Formula & Symmetry & System & Theory & Remark & Result \\
\hline
Zn₂Dy₂O₅ & R3m & - & ML-HSE06 hybrid DFT & - & energy of formation -2.7 eV/atom \\
C₁₃H₁₈I₄O₂S & P1̄ & - & ML-HSE06 hybrid DFT & - & predicted band gap 2.8 eV \\
platinum diselenide (0001) [P3̄m1]/Cu₂HgSiTe₄(110) [I4̄2m] interface & - & - & ML-r2SCAN+rVV10 & this method failed a lab check & work of separation 0.3 J/m² \\
R-3 ZnPdF6(01-12) on R3m MoS2(0001) & - & - & ML-r2SCAN+rVV10 & this method failed a lab check & work of separation 0.3 J/m² \\
ordered Na₀.₁₂₅Li₀.₈₇₅Tl₂AgS₄ & I4̄ & - & ML-HSE06 hybrid DFT & - & predicted band gap 1.1 eV \\
CsB₃N₂H₁₂ & P2₁/c & - & ML-HSE06 hybrid DFT & - & predicted band gap 7.2 eV \\
nickel(111) on top of indium oxide (0001) (corundum structure) & - & - & ML-r2SCAN+rVV10 & this method failed a lab check & work of separation 1.5 J/m² \\
Sr₄CuO₅ & R3̄m & - & ML-r2SCAN meta-GGA & - & shear modulus 50 GPa \\
CsAu(SO₄)₂ & C2/c & - & ML-r2SCAN meta-GGA & - & static permittivity 5.7 \\
Y–Si–B–O glass (14.6 at.% Y, 13.1 at.% Si, 9.7 at.% B and 62.6 at.% O) & - & - & ML-r2SCAN+rVV10 & a learned potential made the glass & formation energy -3.2 eV/atom \\
MoIr₃/aluminum arsenide (001) Schottky junction & - & - & ML-r2SCAN with HSE06 band edges & this method failed a lab check & electron barrier 0.9 eV \\
Si₀.₇₁₈₇₅Ge₀.₁₈₇₅Sn₀.₀₉₃₇₅–GaAs₀.₁₂₅P₀.₆₂₅Sb₀.₂₅ heterointerface on Si₀.₇₅Ge₀.₂₅(001) & - & - & ML-HSE06 + SOC & this method failed a lab check & hole barrier from the first layer into the second 0.0 eV \\
Ca₂TiO₄ & Pbam & - & ML-r2SCAN meta-GGA & - & electronic permittivity by r2SCAN 4.3 \\
C₃₀H₂₄O₄P₂ & P1̄ & - & ML-HSE06 hybrid DFT & - & predicted band gap 3.8 eV \\
Fr₂MgTiMo₄O₁₆ & P1̄ & - & ML-r2SCAN meta-GGA & - & bulk modulus 25 GPa \\
a-SiO₂/a-HfO₂ heterostructure with a ternary oxide interlayer of 50 cation% Ag and 50 cation% Th & - & - & ML-r2SCAN meta-GGA & a learned potential made the glass; this method failed a lab check; the HfO2 is largely crystalline & threshold shift -0.76 V \\
Zn₀.₅Hg₀.₅Se–Al₀.₉₃₇₅Ga₀.₀₆₂₅As₀.₂₅P₀.₇₅ heterointerface on GaAs(001) & - & - & ML-HSE06 + SOC & this method failed a lab check & electron barrier from the first layer into the second 0.8 eV \\
ordered Ga₀.₇₅Al₀.₂₅P & I4̄2m & Co-on-Ga substitution (Co(Ga)) & ML-r2SCAN with HSE06 band edges & further charges may be stable & transition level above valence band (0/-1) 0.5 eV \\
CaBe₅P₄ & R3m & Ca antisite on the Be site (Ca(Be)) & ML-HSE06 hybrid DFT & further charges may be stable & transition level above valence band (+1/0) 0.0 eV \\
amorphous Ti53Ag37Ta10 oxide & - & - & ML-r2SCAN meta-GGA & a learned potential made the glass & static dielectric constant 27 \\
Yb₃ScFe₂O₉ & P1 & - & ML-r2SCAN meta-GGA & - & energy of formation -2.9 eV/atom \\
Sr₇Cu₄Tc₆O₂₁ & Fmmm & - & ML-r2SCAN+U & - & predicted band gap 0.5 eV \\
Ru2InP & Pmmn & - & ML-r2SCAN meta-GGA & - & bulk modulus 170 GPa \\
Li₇Zn₄InSi₄S₁₆ & P2 & (1 0 1) surface plane, from the bulk band edges & ML-HSE06 hybrid DFT & - & ionization energy 5.8 eV \\
GaPAu & I212121 & - & ML-r2SCAN meta-GGA & - & hole mass 0.4 m_e \\
NbPt2 on ZnTe(001) & - & - & ML-r2SCAN with HSE06 band edges & this method failed a lab check & electron barrier 1.4 eV \\
ordered Mg₀.₄Hg₀.₆Te₀.₁Se₀.₁S₀.₈ & I4̄m2 & Te monovacancy (V(Te)) & ML-DD-RSH-CAM & further charges may be stable & transition level above valence band (0/-1) 1.2 eV \\
SbTe₂Se₆ & C2/m & - & ML-r2SCAN+rVV10 & - & shear modulus 14 GPa \\
Cu₃Au(111) on top of zirconium silicate (100) (zircon structure) & - & - & ML-r2SCAN+rVV10 & this method failed a lab check & work of separation 0.8 J/m² \\
AuZn & Pnma & - & ML-r2SCAN meta-GGA & - & mean linear thermal expansion at 300 K 20 ppm/K \\
ThGeTe₄ & I4₁/a & (0 0 1) surface plane & an ML model of the study of adsorption in HSE06+D4 (starting from r2SCAN's structures) & - & adsorption energy of CO by HSE06+D4 -0.4 eV \\
GaSbSe glass (atomic ratio Ga:Sb:Se = 12:34:54) & - & - & ML-r2SCAN+D3 & a learned potential made the glass & formation energy -0.3 eV/atom \\